Estimates, from a fitted model

# ML-estimated Debye temperature θ_D [K]; ML-estimated volume per atom [Å³ per atom]; ML-estimated rigidity modulus [gigapascals]; ML-estimated enthalpy of formation from the elements [eV/atom]
Mn$_{2.86}$GaCo$_{0.04}$ is 388 13.64 63 -0.18
Pd$_2$YAs$_2$ is 264 17.91 36 -0.89
Li5O2 is 839 8.78 49 -1.86
Zr$_3$P$_4$O$_4$ is 483 14.34 74 -2.28
H$_3$IrC$_6$N$_6$ is 236 14.23 8 0.18
Nd$_2$Ni$_{15}$Se$_{15}$ is 283 16.73 41 -0.57
Sn$_{0.74}$In$_{0.26}$Te is 184 31.5 19 -0.32
SmCr<sub>4</sub>B<sub>8</sub> is 793 9.13 180 -0.51